Output of a DFT surrogate for known or invented materials (not simulated directly).

Within ML-r2SCAN with HSE06 band edges, ZrRu on GaN(0001) (remark: this method failed a lab check) is found to have a barrier height ΦBn of 0.7 eV.

Within ML-r2SCAN meta-GGA, a (1-10)-oriented surface of Ag19Ga4In19Cd8Mn4 (P1) is found to have a specific surface energy of 0.7 J/m2.

monoclinic gallium oxide (100) grown on perovskite praseodymium scandate (100) was studied in ML-r2SCAN+rVV10 (remark: this method failed a lab check), where its interfacial work of separation equals 1.3 J/m2.

monoclinic scandium tantalate (010) grown on cubic cobalt disilicide (111) was studied in ML-r2SCAN+rVV10 (remark: this method failed a lab check), where its interfacial work of separation equals 1.3 J/m2.

Within ML-r2SCAN+rVV10, Sr5BaO6 (Imma) is found to have a hole mass of 1.3 m_0.

PdHgSnCdCrS6 (I-4) was studied in ML-r2SCAN+rVV10, where its ΔHf equals -0.5 eV/atom.

Pd6Cu26Co3Y (P4/mmm) was studied in ML-r2SCAN meta-GGA, where its Drude plasma energy ħΩ_p equals 3.9 eV.

A (111)-oriented surface of Ga4HgAs4Te (Cm) was studied in ML-r2SCAN+rVV10, where its specific surface energy equals 0.7 J/m2.

Within ML-r2SCAN with HSE06's shift, gallium bismuth oxide glass (Bi/(Ga+Bi) = 0.38) (remark: a learned potential made the glass; this method failed a lab check) is found to have an estimated optical gap E_opt from Tauc extrapolation of 3.6 eV.

Within ML-r2SCAN+rVV10, a (010)-oriented surface of ZnBaI4 (P2_1/c) (from the bulk band edges) is found to have an IP of 6.6 eV.

Within ML-HSE06 hybrid DFT, Zn2P2O7 (P2_1/c) is found to have an estimated VBM–CBM gap of 6.0 eV.

Within ML-r2SCAN+rVV10 with HSE06 band edges, orthorhombic platinum dioxide (110) contacted by B20 PdGa(100) (remark: this method failed a lab check) is found to have a barrier height ΦBn of 0.9 eV.